# Neural-network predictions for known or invented materials (not simulated directly)

ML-r2SCAN gives the (110) surface of CsCdGaF6 (Imma) an IP of 7.8 eV.

ML-r²SCAN+rVV10 gives the (010) surface of monoclinic Cs1 Li1 O1 (#14) an IP of 2.1 eV.

ML-r2SCAN predicts that the (001) surface of orthorhombic B3 N6 Na2 Sc1 Sr2 (#69) has an IP of 2.5 eV.

ML-r2SCAN gives the (310) surface of HgRu2O5 (C2/c) an IP of 5.6 eV.

ML-r2SCAN predicts that the (010) surface of orthorhombic Bi5 Lu3 O12 (#53) has an IP of 4.9 eV.

ML-r2SCAN predicts that the (100) surface of BaWMoO7 (I-4) has an IP of 7.9 eV.

ML-r²SCAN+rVV10 predicts that the (0001) surface of rhombohedral I6 Rb2 Re1 (#148) has an IP of 5.7 eV.

ML-r2SCAN gives the (110) surface of monoclinic As1 B6 P5 (#5) an IP of 5.5 eV.

ML-r²SCAN+U+rVV10 gives the (001) surface of monoclinic Br7 Mn6 (#5) an IP of 5.6 eV.

ML-r²SCAN+U gives the (110) surface of Sr2MgMoO6 (Fm-3m) an IP of 5.9 eV.

ML-r²SCAN+rVV10 predicts that the (111) surface of cubic Ca$_3$N$_2$ (tricalcium dinitride) (#206) has an IP of 2.4 eV.

ML-r2SCAN predicts that the (100) surface of monoclinic Mg$_2$C$_3$ (dimagnesium tricarbide) (#12) has an IP of 3.7 eV.